Learned estimates of DFT results (not calculations):

formula	symmetry	method	ordinary-ray index of refraction at a wavelength of 589 nm
trigonal MnPbTeO6	P-31c	ML-r²SCAN+U shifted to the HSE06 gap	2.31
BaNi2(AsO4)2	R-3	ML-r²SCAN+U shifted to the HSE06 gap	1.87
Ba3Cu2O5	P4/mmm	ML-r²SCAN shifted to the HSE06 gap	2.74
tetragonal Ce6FeBr10	P4_1	ML-r²SCAN+rVV10 shifted to the HSE06 gap	2.48
tetragonal AgMg2GaS4	I-42m	ML-r²SCAN shifted to the HSE06 gap	2.28
tetragonal K2MgTa2O7	I4/mmm	ML-r²SCAN shifted to the HSE06 gap	1.95
tetragonal Mg2In2GaAgS9	I-42m	ML-r²SCAN shifted to the HSE06 gap	2.46
rhombohedral ScLiTeS	R-3m	ML-r²SCAN+rVV10 shifted to the HSE06 gap	3.25
tetragonal Tl3Cd2Br2H5	I4/mmm	ML-r²SCAN+U+rVV10 shifted to the HSE06 gap	2.48
trigonal SrMgZnFeH8	P-3m1	ML-r²SCAN shifted to the HSE06 gap	2.02
NaCdScF6	P3	ML-r²SCAN shifted to the HSE06 gap	1.53
Sc(OH)3	P63/m	ML-r²SCAN shifted to the HSE06 gap	1.76
rhombohedral Sr2NbTeO6	R3	ML-r²SCAN+U shifted to the HSE06 gap	2.39
rhombohedral LiBiS2	R-3m	ML-r²SCAN shifted to the HSE06 gap	3.54
rhombohedral Y2Te2Se	R3m	ML-r²SCAN shifted to the HSE06 gap + spin-orbit coupling	3.27
tetragonal Ca4AsSe2Cl	I4/mmm	ML-r²SCAN+rVV10 shifted to the HSE06 gap	2.57
tetragonal Sr2PtZrO6	I4/m	ML-r²SCAN shifted to the HSE06 gap	2.25
rhombohedral KBaF6	R-3m	ML-r²SCAN shifted to the HSE06 gap	1.66
Li2PoCl6	I4/m	ML-r²SCAN shifted to the HSE06 gap + spin-orbit coupling	2.24
C20H20CuF6N4P	I-4	ML-r²SCAN+rVV10 shifted to the HSE06 gap	1.78
tetragonal AgYS2	P-42_1m	ML-r²SCAN shifted to the HSE06 gap	2.76
trigonal Rb2ZrF6	P-31m	ML-r²SCAN shifted to the HSE06 gap	1.45
BaCeN2	P63/mmc	ML-r²SCAN shifted to the HSE06 gap	3.63
trigonal MgZn3Se4	P-3m1	ML-r²SCAN+rVV10 shifted to the HSE06 gap	2.59